formula, space group, theory, width of the energy range where the principal components of Re ε differ in sign [eV]
Zr2Sc2Se4S, "R3m, no. 160", ML-DFT-r2SCAN, 0.000
Sr4NiIr2, R-3m, ML-DFT-r2SCAN, 0.000
Ir2Co3, "R-3m, no. 166", ML-DFT-r2SCAN, 0.000
MgV3Ru4, "P4/mmm, no. 123", ML-DFT-r2SCAN, 0.000
LiLa3MgGeRh10, "Cmce, no. 64", ML-DFT-r2SCAN, 0.000
Ba2CuGe, "R3m, no. 160", ML-r2SCAN+rVV10, 0.000
Sr3Cu2Sb4, "C2/m, no. 12", ML-r2SCAN+rVV10, 0.000
Ac2Se5, "Cmcm, no. 63", ML-r2SCAN+rVV10, 1.487
Ba3Au7Al4, "Imm2, no. 44", ML-DFT-r2SCAN, 0.000
Cu2MoAu, "P4/mmm, no. 123", ML-DFT-r2SCAN, 0.000
Mg6Pt2Ga, "Immm, no. 71", ML-DFT-r2SCAN, 0.000
Y3RhPd2InSn2, "Amm2, no. 38", ML-DFT-r2SCAN, 0.000
La3Al2InPt12, "P-3m1, no. 164", ML-DFT-r2SCAN, 0.000
Sr2Pt6AuAs, "R-3m, no. 166", ML-DFT-r2SCAN, 0.000
Co4ZnGa3, "P4/mmm, no. 123", ML-DFT-r2SCAN, 0.000
Sc3Ru3AlAs2, "P-62m, no. 189", ML-DFT-r2SCAN, 0.648
Mn4CuAlN2, "P-6m2, no. 187", ML-DFT-r2SCAN, 0.000
Li6GaHg, "I4/mmm, no. 139", ML-DFT-r2SCAN, 0.000
TlCu4S4, "P-3m1, no. 164", ML-DFT-r2SCAN, 0.369
InGaSiGePt12, I-42m, ML-DFT-r2SCAN, 0.000
CaNi2RhSi2, "Imma, no. 74", ML-DFT-r2SCAN, 0.000
ErNi4B, P6/mmm, ML-DFT-r2SCAN, 0.000
Dy6Co2Ga, Immm, ML-DFT-r2SCAN, 0.000
WRh2, "P63/mmc, no. 194", ML-DFT-r2SCAN, 0.000